Estimated by a model fitted to DFT

With estimated r2SCAN+rVV10, we obtain for the TiAl₃(101)/ErMg(111) interface a work of separation of 2.83 J/m2. With estimated r2SCAN+rVV10, we obtain for the Al(100)/Cs₂TeBr₆(100) interface (remark: this method failed a lab check: work of separation) a work of separation of 0.21 J/m2. Calculations on Fm-3m ThGe(100) on C2/m CoGe(001) with estimated r2SCAN+rVV10 yield a work of separation of 2.93 J/m2. With estimated r2SCAN+rVV10, we obtain for the TiGa₃(112)/YPt₂(110) interface a work of separation of 3.03 J/m2. Calculations on P63/mmc Nb4AlC3(0001) on R-3m Ba3Nb2O8(01-12) with estimated r2SCAN+rVV10 (remark: this method failed a lab check: work of separation) yield a work of separation of 1.15 J/m2. With estimated r2SCAN+rVV10, we obtain for Fm-3m Au(111) on Fm-3m GeTe(100) (remark: this method failed a lab check: work of separation) a work of separation of 1.19 J/m2. With estimated r2SCAN+rVV10, we obtain for the LaCu₂(101̄1)/In(101) interface a work of separation of 1.91 J/m2. Calculations on the Ni₃Se₂(011̄2)/Ca₄P₂O(001) interface with estimated r2SCAN+rVV10 (remark: this method failed a lab check: work of separation) yield a work of separation of 0.71 J/m2. With estimated r2SCAN+rVV10, we obtain for the cubic CdSe(110)/Cu₂SiSe₃(010) interface a work of separation of 0.37 J/m2. Calculations on I4/mmm SrGa4(112) on P6/mmm CoSn(0001) with estimated r2SCAN+rVV10 yield a work of separation of 2.52 J/m2. With estimated r2SCAN+rVV10, we obtain for the 6H SiC(0001)A/MgO₂H₂(0001) interface a work of separation of 0.49 J/m2. With estimated r2SCAN+rVV10, we obtain for the Cu₂GeTe₃(121)/PtF₄(010) interface (remark: this method failed a lab check: work of separation) a work of separation of 1.7 J/m2. Calculations on In₂O₃(0001) (corundum type) covered by Be(0001) with estimated r2SCAN+rVV10 (remark: this method failed a lab check: a work of adhesion's change between two substrates) yield a work of separation of 1.43 J/m2. With estimated r2SCAN+rVV10, we obtain for the Nb₂AlC(0001)/Au(110) interface a work of separation of 3.99 J/m2. With estimated r2SCAN+rVV10, we obtain for the TaSb₂(101̄)/Li(110) interface a work of separation of 1.85 J/m2. Calculations on the Sr₂Nb₅O₉(001)/Ba₂NF(101̄4) interface with estimated r2SCAN+rVV10 (remark: this method failed a lab check: work of separation) yield a work of separation of 2.35 J/m2. Calculations on the CdBr₂(0001) [4H polytype]/InN(101̄0) interface with estimated r2SCAN+rVV10 yield a work of separation of 0.36 J/m2. With estimated r2SCAN+rVV10, we obtain for the Ru₇B₃(112̄0)/HfS₂(0001) interface (remark: this method failed a lab check: work of separation) a work of separation of 1.38 J/m2. Calculations on the AgCoO₂(0001)/BaTiF₆(011̄2) interface with estimated r2SCAN+rVV10 yield a work of separation of 0.49 J/m2. With estimated r2SCAN+rVV10, we obtain for the HfMo₂(100)/ThN(100) interface a work of separation of 3.56 J/m2. With estimated r2SCAN+rVV10, we obtain for the Ni₃Se₂(101̄1)/SrS(100) interface (remark: this method failed a lab check: work of separation) a work of separation of 0.97 J/m2. With estimated r2SCAN+rVV10, we obtain for Pnma Nb2C(201) on Pnnm NiSb2(010) a work of separation of 2.53 J/m2. Calculations on the HoMg(100)/LaGaO₃(100) interface with estimated r2SCAN+rVV10 (remark: this method failed a lab check: work of separation) yield a work of separation of 2.73 J/m2. Calculations on R-3m HgIn(01-12) on Im-3m V(110) with estimated r2SCAN+rVV10 yield a work of separation of 2.79 J/m2.